Properties predicted by machine learning.

When the (112) facet of Nb₂Ga₃Sc₃ (P-4m2, #115) is calculated with ML-r2SCAN, the electron work function is 3.82 eV.
We ran ML-r2SCAN on the (103) facet of La₂Ta₃Nb₁₅Ga₁₇ (I4/mmm, #139) and found that its electron work function is 3.81 eV.
When InGeS₃ in bilayer form is calculated with ML-r2SCAN+rVV10 (remark: this method failed a lab check), the separation work is 0.247 J m-2.
We ran ML-r2SCAN on Cs₂ScRuO₅ (Cm, #8) and found that its estimated E_g is 1.01 eV.
When W(110) [Im-3m]/SrS(100) [Fm-3m] is calculated with ML-r2SCAN+rVV10 (remark: this method failed a lab check), the interface separation energy is 1.14 J m-2.
We ran ML-r2SCAN+rVV10 on monolayer WSe₂ on a CoSi₂(110) electrode and found that its work of separation without relaxation is 0.51 J m-2.
We ran ML-r2SCAN on LuIr4B4 (P42/n) and found that its E_f is -0.58 eV per atom.
We ran ML-r2SCAN+rVV10 on Ca₂ZnN₂(001) [I4/mmm]/Al(100) [Fm-3m] (remark: this method failed a lab check) and found that its interface separation energy is 1.30 J m-2.
When the (010) facet of InAl₂As₃ (Imm2, #44) is calculated with ML-r2SCAN, the specific surface energy is 0.73 J m-2.
We ran ML-r2SCAN+rVV10 on Hf₀.₅₃Nb₀.₂₈B₀.₁₉O₂.₀₄₅ glass (remark: a learned potential made the glass) and found that its ΔE_form is -3.25 eV per atom.
When Ca₃Zn₃InSn (P-4, #81) is calculated with ML-PBEsol, the resistivity ρ at 300 K is 29.5 μΩ·cm.
We ran ML-r2SCAN with HSE06's shift on Ge₀.₅₆Hf₀.₂₄B₀.₂O₁.₉ glass (remark: a learned potential made the glass; this method failed a lab check) and found that its estimated Tauc-plot optical bandgap is 5.16 eV.
We ran ML-r2SCAN on SrMg15Se8S8 (Fmm2) and found that its estimated E_g is 3.29 eV.
We ran ML-r2SCAN on germanium in copper at 550 K and found that its grain boundary segregation free energy is -0.39 eV.
We ran ML-r2SCAN+rVV10 with HSE06 band edges on Pnma IrGe(011) on 4H SiC(10-10) (remark: this method failed a lab check) and found that its Φ_Bn is 1.90 eV.
When amorphous Mg54Al27Si19 oxide is calculated with an ML model of a learned potential, the dens. is 2.80 g/cm^3.
We ran ML-r2SCAN with hybrid band edges on amorphous Si0.9La0.1O1.95 on GaN (remark: a learned potential made the glass; this method failed a lab check) and found that its conduction-band offset ΔE_c (Si₀.₉La₀.₁O₁.₉₅ relative to GaN) is 3.86 eV.
We ran ML-r2SCAN on Mn at infinite dilution in indium (I4₁/amd, #141) and found that its solution energy relative to the elemental solute is 0.47 eV.
We ran ML-r2SCAN+rVV10 with HSE06 band edges on RbSmO₂(0001) [R-3m] on TiNiSn(110) [F-43m], fit 2 (remark: 4f levels left out) and found that its VBO (RbSmO₂ − TiNiSn) is -0.09 eV.
We ran ML-r2SCAN on MgMn₄Ga₈ (I4/mmm, #139) and found that its resistivity ρ at 300 K is 44.8 μΩ·cm.
When PrHO (P-6m2, #187) is calculated with ML-r2SCAN (remark: 4f levels left out), the estimated E_g is 2.96 eV.
When LiRhMoS₄ (P2/m, #10) (temperature: 300) is calculated with ML-r2SCAN+rVV10, the r2SCAN-BTE orientationally averaged lattice thermal conductivity at room temperature in the isotopically pure limit is 15.4 W m⁻¹ K⁻¹.
When Pt₂Ag₄Zn (I4/mmm, #139) is calculated with ML-r2SCAN, the bulk modulus B_0 is 140 GPa.
When the In₀.₈₁₂₅Al₀.₁₈₇₅As₀.₁₈₇₅P₀.₈₁₂₅/Al₀.₁₂₅Ga₀.₈₇₅As₀.₈₁₂₅Sb₀.₁₈₇₅ interface on InP(001) is calculated with ML-HSE06 with spin–orbit coupling (remark: this method failed a lab check), the CBO (Al₀.₁₂₅Ga₀.₈₇₅As₀.₈₁₂₅Sb₀.₁₈₇₅ − In₀.₈₁₂₅Al₀.₁₈₇₅As₀.₁₈₇₅P₀.₈₁₂₅) is -0.11 eV.